Q: What does ML-r²SCAN give for the interface between CoSi and Ga2AsP (110)?
A: The interface energy is 1.8 J m⁻².

Task: estimate the ML-r²SCAN result for the interface between TaB2 and AlAs (001).
Answer: interface energy 1.4 J m⁻²

Task: estimate the ML-r²SCAN result for the interface between TaB2 and GaP (100).
Answer: interface energy 1.1 J m⁻²

Q: What does ML-r²SCAN give for the interface between YGe and AlN (10-10)?
A: The interface energy is 1.7 J m⁻².

Q: What does ML-r²SCAN give for the interface between Ti3Pd5 and ZnTe (001)?
A: The interface energy is 0.6 J m⁻².

Task: estimate the ML-r²SCAN result for the interface between Zr3Cu4Si2 and Si (110), with Sb segregated at the interface.
Answer: interface energy 0.8 J m⁻²

Q: What does ML-r²SCAN give for the interface between Zr2Ni and Ga2AsSb (110)?
A: The interface energy is -0.4 J m⁻².

Task: estimate the ML-r²SCAN result for Ho on CdS(10-10).
Answer: interface energy -4.2 J m⁻²

Task: estimate the ML-r²SCAN result for ZrW2 on Cd2SeTe(110).
Answer: interface energy 0.7 J m⁻²

Q: What does ML-r²SCAN give for the interface between Ti5Sn3 and diamond (100)?
A: The interface energy is 3.0 J m⁻².

Q: What does ML-r²SCAN give for the interface between Pd2Si and CdSe (000-1)?
A: The interface energy is 1.0 J m⁻².

Task: estimate the ML-r²SCAN result for the interface between LaIr2 and In2AsP (001).
Answer: interface energy 0.0 J m⁻²